Crystal	Symmetry	Functional	Bulk modulus [GPa]
ZrSc4Mn2Al2Ga9	Immm	ML-r²SCAN	93
monoclinic In6CO5	#12	ML-r²SCAN	96
monoclinic KCa3NbO6	#15	ML-r²SCAN	94
rhombohedral BaPtZn2	#166	ML-r²SCAN	59
hexagonal Hf36Bi17N18Sb	#187	ML-r²SCAN	111
orthorhombic CuGeAs	#31	ML-r²SCAN	85
tetragonal Y2Pd4P3	#119	ML-r²SCAN	140
orthorhombic CoIr5PtZnGa4	#47	ML-r²SCAN	243
CsI2O6	R-3m	ML-r²SCAN	36.8
orthorhombic V2Sn3Te7P2Pt	#63	ML-r2SCAN+rVV10	39.0
monoclinic Ca28Mg7NbAl2Pd35	#8	ML-r²SCAN	63
tetragonal InSnSbO6	#102	ML-r²SCAN	199